These calculated values have been blurred a little, so none is exact.

Result for HfS3 on GeH (remark: unreliable, as it has next to no gap; this method failed a lab check: barrier for holes), approximate r²SCAN+rVV10 with HSE06 band edges level, valence band discontinuity ΔEv (positive if higher in GeH): 0.96 eV.
System: Al0.25Ga0.75As on GaAs(001) with Cl incorporated interstitially at the interface (1.56×10¹⁴/cm²); functional: approximate r2SCAN meta-GGA; interfacial segregation energy relative to bulk Al0.25Ga0.75As: 0.0 eV.
The predicted activation energy of the diffusion coefficient for Zn migration by the vacancy mechanism in Au (Fm-3m, fcc, on Au's site, paired with a vacancy of Au), using approximate r2SCAN meta-GGA, is 0.9 eV.
Modelling Zn in place of Al or Ga at the interface of AlAs on GaAs(001) (0.78×10¹⁴ per cm²) with approximate r2SCAN meta-GGA, one finds that the interfacial segregation energy relative to bulk GaAs is about 0.06 eV.
Note that the approximate HSE06 hybrid DFT complex binding energy (Ge_{Si}[0] + H_{i}[+] -> (Ge_{Si}-H_{i})[+], positive = bound) for a H–Ge defect pair (H_{i}–Ge_{Si}) in β-silicon nitride (P63/m) is -0.2 eV.
Q: What is the approximate HSE06 hybrid DFT ΔE (substituting for Ga in bulk In0.25Ga0.75As, relative to the main interface site) for Ga- or In-site Ge at the In0.25Ga0.75As-on-GaAs(001) interface (1.56×10¹⁴/cm²)? A: -0.04 eV.
Next is Ni in the Au matrix (T = 550 K), where approximate r2SCAN meta-GGA puts the most negative segregation energy at about 0.2 eV.
We report the approximate r2SCAN meta-GGA complex binding energy (Ga_{Zn}[+] + V_{O}[2+] -> (Ga_{Zn}-V_{O})[3+], positive = bound) for Ga on Zn's site next to a vacancy of O in InGaZnO4 (P2/m, an ordered alloy) as -0.85 eV.
The table lists the approximate r²SCAN (Ansatz, relaxing) segregation energy per defect for a Σ5(210) Co GB with F_i at site 1 as -1.5 eV.
Note on the Ge–vacancy pair moving on the Rh sublattice in Rh (rhodium metal): solute-vacancy binding energy (positive = attractive) with approximate r2SCAN meta-GGA is about 0.17 eV.
